| crystal | symmetry | system | theory | remark | result |
|---|---|---|---|---|---|
| AgVO3·H2O | Pnma | - | ML-HSE06 | - | predicted E_gap 3.29 eV |
| amorphous Si76Zr16Mo8 oxide | - | - | ML-r²SCAN+rVV10 | a learned potential made the glass | Young's modulus 64 GPa |
| MgS2 (magnesium sulfide) | Pa-3 | (111)-oriented surface, from the bulk band edges | ML-HSE06 | - | VBM depth below vacuum 6.52 eV |
| CaHBr(001)/MgI2(0001) stack | - | - | ML-r²SCAN+rVV10 with HSE06 band edges | - | VBM of CaHBr relative to MgI2 -0.53 eV |